Estimated by a model fitted to DFT

monoclinic HfO2, sodium-strontium pair (Na_{Hf}–Sr_{Hf})
functional: surrogate HSE06
Eb (Fermi level at the conduction band minimum, > 0 is attractive): -1.05 eV

4H-SiC (P63mc, hexagonal), gallium-lutetium pair (Ga_{Si}–Lu_{C})
functional: ML-predicted HSE06
Eb (neutral pair from neutral constituents, > 0 is attractive): 2.35 eV

GaN (gallium nitride), strontium-tungsten pair (Sr_{Ga}–W_{Ga})
functional: surrogate HSE06
Eb (neutral pair from neutral constituents, > 0 is attractive): 2.96 eV